ML-r2SCAN+rVV10 with HSE06 band edges gives Pbam Bi2Al4O9(010) on R-3m Ba3V2O8(0001) an E_v(Bi₂Al₄O₉) - E_v(Ba₃V₂O₈) of -0.30 eV.

ML-r2SCAN+rVV10 with HSE06 band edges gives PbF₄(001) (I4/mmm) covered by SrN₂O₆(100) (Pa3̄) an E_v(SrN₂O₆) - E_v(PbF₄) of 2.06 eV.

ML-r2SCAN+rVV10 with HSE06 band edges predicts that MgAl₂O₄(110) (Fd3̄m) covered by GeO₂(110) (P4₂/mnm) has an E_v(GeO₂) - E_v(MgAl₂O₄) of 0.04 eV.

ML-r2SCAN+rVV10 with HSE06 band edges predicts that SrMg₂As₂(0001) (P3̄m1) covered by NaYS₂(0001) (R3̄m), lattice match 2 has an E_v(NaYS₂) - E_v(SrMg₂As₂) of -1.90 eV.